Estimates, from a fitted model

Table. ML-estimated band gap [electron volts].
FeRbBr<sub>4</sub> is 2.11
AlH<sub>4</sub>Se<sub>4</sub> is 3.23
Ba0.7Ca0.3Si2O5 is 7.06
Ce<sub>2</sub>FCN<sub>3</sub> (space group #65) is 2.81
Ba<sub>3</sub>Li<sub>2</sub>Si<sub>2</sub>S<sub>8</sub> is 3.99
La<sub>0.99</sub>Nd<sub>0.01</sub>In<sub>3</sub>S<sub>6</sub> is 1.21
GeSbIO2 (space group I4/mmm) is 2.31
Ba2CaTe0.9Mo0.1O6 is 3.31